| formula | symmetry | theory | predicted band gap [eV] |
|---|---|---|---|
| Zr<sub>6</sub>Y<sub>2</sub>LaN<sub>9</sub> | No. 139 | ML-r2SCAN | 0.00 |
| GaZn<sub>3</sub>Y<sub>4</sub> | No. 25 | ML-r2SCAN | 0.00 |
| Ge<sub>8</sub>P<sub>4</sub>S<sub>3</sub> | No. 12 | ML-r2SCAN | 0.06 |
| Cu<sub>3</sub>Sr | No. 115 | ML-r2SCAN | 0.00 |